formula	space group	functional	hole density of states mass [m_e]
monoclinic Ac2N2OPb	C2/m, #12	ML-r2SCAN	1.94
tetragonal As2HfO8Sr	I-4m2, #119	ML-r2SCAN	5.3
Sr3Ce2ZrN6	P-3	ML-r2SCAN	3.29
orthorhombic EuH2Na3O10Si3	Pnma, #62	ML-r2SCAN	10.2
orthorhombic CH3KSi2O	P212121, #19	ML-r²SCAN+rVV10	6.5
tetragonal HgKNaS4Si	I-4, #82	ML-r2SCAN	2.71
C13H15Cl4NO4	P21	ML-r²SCAN+rVV10	11.0
Ag8Se6Si argyrodite	Pmn21, #31	ML-r2SCAN	2.29
monoclinic InLu7N8	Cm, #8	ML-r2SCAN	1.18
monoclinic HMg2O6Os	Cm, #8	ML-r2SCAN	9.8
orthorhombic BrF2Rh	Pnna, #52	ML-r²SCAN+rVV10	4.5
monoclinic O6UW	P21/c, #14	ML-r2SCAN	5.9
monoclinic ClH10N3S14	Cc, #9	ML-r²SCAN+rVV10	8.8
tetragonal EuTe4Y2	I-42d, #122	ML-r2SCAN	17.8
trigonal F6LiRbSi	P312, #149	ML-r2SCAN	32.7
Y2ScVO6	R3	ML-r²SCAN+U	14.7
trigonal Cl6CsSrU	P-31c, #163	ML-r²SCAN+U+rVV10	29.9
orthorhombic Br3KMn	Cmcm, #63	ML-r²SCAN+rVV10	5.3
hexagonal Br3I3Zr2	P-62m, #189	ML-r²SCAN+rVV10	2.00
Cs3K3RbB2S6F	Pnma	ML-r2SCAN	5.7
C6H4CuN4O2	P212121	ML-r²SCAN+rVV10	9.8
orthorhombic CF2GdKO3	Fddd, #70	ML-r2SCAN	10.1
hexagonal MoSe6W2	P-6m2, #187	ML-r²SCAN+rVV10	1.06
trigonal Er2O2S (erbium oxysulfide)	P-3m1, #164	ML-r2SCAN	2.38